Estimates from a network trained on simulations for materials that may not exist (not simulated directly).

[ML-r²SCAN+U] Mg3Mn3S4(BS3)2 (Cm): volume dependence of the magnetic moment, ∂ln m/∂ln V = 0.25
[ML-r²SCAN] Ca3In2FeSe12O (C2): volume dependence of the magnetic moment, ∂ln m/∂ln V = 0.11
[ML-r²SCAN] Hf2VIr (Fm-3m): volume dependence of the magnetic moment, ∂ln m/∂ln V = 1.03
[ML-r²SCAN+rVV10] Tl3Mn4Te6 (C2/m): volume dependence of the magnetic moment, ∂ln m/∂ln V = 0.12